amorphous Co82Ta10W8 alloy by ML-r2SCAN meta-GGA (remark: a learned potential made the glass) → volumetric mass density 11.29 g/cm³
amorphous Zr56Ta30Nb7Al7 oxide by ML-r2SCAN+rVV10 (remark: a learned potential made the glass) → volumetric mass density 6.15 g/cm³
amorphous Zn52Ge48 oxide by ML-r2SCAN+rVV10 (remark: a learned potential made the glass) → volumetric mass density 4.91 g/cm³
amorphous 69.3SiO2·30.7La2O3 by ML-r2SCAN+rVV10 (remark: a learned potential made the glass) → volumetric mass density 4.53 g/cm³
amorphous 83.1HfO2·8.2ZrO2·6.2TiO2·2.6La2O3 by ML-r2SCAN+rVV10 (remark: a learned potential made the glass) → volumetric mass density 8.70 g/cm³
amorphous 56.8ZrO2·30.6HfO2·9.3Y2O3·3.3TiO2 by ML-r2SCAN+rVV10 (remark: a learned potential made the glass) → volumetric mass density 6.56 g/cm³
a-Ga16Te84 by ML-r2SCAN+rVV10 (remark: a learned potential made the glass) → volumetric mass density 5.55 g/cm³
amorphous Sb87Hf13 oxynitride with 28% N by ML-r2SCAN+rVV10 (remark: a learned potential made the glass) → volumetric mass density 6.32 g/cm³